1. amorphous Sr73Si27 oxide: ML-r2SCAN+rVV10 (remark: a learned potential made the glass) mass density 4.14 g/cm³
2. amorphous Ag18Sn8Te74: ML-r2SCAN+rVV10 (remark: a learned potential made the glass) mass density 6.48 g/cm³
3. non-crystalline TeO2–HfO2–Al2O3–B2O3 (49.7 mol% TeO2, 29.1 mol% HfO2, 13.3 mol% Al2O3, 7.9 mol% B2O3): ML-r2SCAN+rVV10 (remark: a learned potential made the glass) mass density 5.61 g/cm³
4. amorphous Si32Se39Te29: ML-r2SCAN+rVV10 (remark: a learned potential made the glass) mass density 3.75 g/cm³
5. non-crystalline Ta0.89Zn0.11O2.13N0.14: ML-r2SCAN+rVV10 (remark: a learned potential made the glass) mass density 7.68 g/cm³
6. non-crystalline WO3–SiO2 (95 mol% WO3, 5 mol% SiO2): ML-r2SCAN+rVV10 (remark: a learned potential made the glass) mass density 5.22 g/cm³
7. non-crystalline Al30Sb10Te21Se39 (at.%): ML-r2SCAN+rVV10 (remark: a learned potential made the glass) mass density 4.49 g/cm³
8. non-crystalline In2O3–SiO2–ZrO2–Bi2O3 (62.3 mol% In2O3, 21.3 mol% SiO2, 14.8 mol% ZrO2, 1.6 mol% Bi2O3): ML-r2SCAN+rVV10 (remark: a learned potential made the glass) mass density 6.23 g/cm³
9. a-Fe54Hf17Al7Si22 (at.%): ML-r²SCAN (remark: a learned potential made the glass) mass density 8.33 g/cm³
10. amorphous Ta54Ga28Fe18 oxide: ML-r2SCAN+rVV10 (remark: a learned potential made the glass) mass density 6.72 g/cm³
11. non-crystalline ZnO–ZrO2–SrO (58 mol% ZnO, 35 mol% ZrO2, 7 mol% SrO): ML-r2SCAN+rVV10 (remark: a learned potential made the glass) mass density 5.42 g/cm³
12. non-crystalline Ta0.63Al0.37O1.16N0.65: ML-r2SCAN+rVV10 (remark: a learned potential made the glass) mass density 7.29 g/cm³
13. amorphous Ga17Se62Te21: ML-r2SCAN+rVV10 (remark: a learned potential made the glass) mass density 4.82 g/cm³
14. non-crystalline Nb0.71Sr0.2Al0.09O1.33N0.52: ML-r2SCAN+rVV10 (remark: a learned potential made the glass) mass density 4.76 g/cm³
15. a-Co40Al27Ta18Zr15 (at.%): ML-r²SCAN (remark: a learned potential made the glass) mass density 8.65 g/cm³
16. amorphous Mn70Si16In14 oxide: ML-r2SCAN+rVV10 (remark: a learned potential made the glass) mass density 4.23 g/cm³
17. amorphous P24Se41S35: ML-r2SCAN+rVV10 (remark: a learned potential made the glass) mass density 3.07 g/cm³
18. non-crystalline SnO2–Sc2O3 (69.3 mol% SnO2, 30.7 mol% Sc2O3): ML-r2SCAN+rVV10 (remark: a learned potential made the glass) mass density 5.44 g/cm³
19. non-crystalline Bi0.51Al0.49O0.72N0.52: ML-r2SCAN+rVV10 (remark: a learned potential made the glass) mass density 6.29 g/cm³
20. non-crystalline SiO2–HfO2–Y2O3 (53.1 mol% SiO2, 33.9 mol% HfO2, 13 mol% Y2O3): ML-r2SCAN+rVV10 (remark: a learned potential made the glass) mass density 5.09 g/cm³
21. a-Fe48Ti13Cu9P30 (at.%): ML-r²SCAN (remark: a learned potential made the glass) mass density 6.37 g/cm³
22. amorphous Zr58W23Ni19: ML-r²SCAN (remark: a learned potential made the glass) mass density 9.30 g/cm³
23. non-crystalline BaO–SiO2–La2O3 (45.1 mol% BaO, 39.3 mol% SiO2, 15.6 mol% La2O3): ML-r2SCAN+rVV10 (remark: a learned potential made the glass) mass density 4.93 g/cm³
24. non-crystalline La27Te24S49 (at.%): ML-r2SCAN+rVV10 (remark: a learned potential made the glass) mass density 5.09 g/cm³
25. a-Fe63Si6B31 (at.%): ML-r²SCAN (remark: a learned potential made the glass) mass density 6.88 g/cm³
26. non-crystalline Al2O3–La2O3–Nb2O5 (67 mol% Al2O3, 18 mol% La2O3, 15 mol% Nb2O5): ML-r2SCAN+rVV10 (remark: a learned potential made the glass) mass density 4.22 g/cm³
27. non-crystalline Al2O3–Y2O3–SiO2 (63.7 mol% Al2O3, 13.3 mol% Y2O3, 23 mol% SiO2): ML-r2SCAN+rVV10 (remark: a learned potential made the glass) mass density 3.41 g/cm³
28. non-crystalline Si0.5Mg0.26B0.24O1.12N0.33: ML-r2SCAN+rVV10 (remark: a learned potential made the glass) mass density 2.54 g/cm³
29. a-Fe72Nb23Al5 (at.%): ML-r²SCAN (remark: a learned potential made the glass) mass density 7.79 g/cm³
30. amorphous Si64Y24Al12 oxide: ML-r2SCAN+rVV10 (remark: a learned potential made the glass) mass density 3.12 g/cm³
31. non-crystalline W17Sb14Te27Se42 (at.%): ML-r2SCAN+rVV10 (remark: a learned potential made the glass) mass density 6.07 g/cm³
32. non-crystalline La37Ge39Se24 (at.%): ML-r2SCAN+rVV10 (remark: a learned potential made the glass) mass density 5.96 g/cm³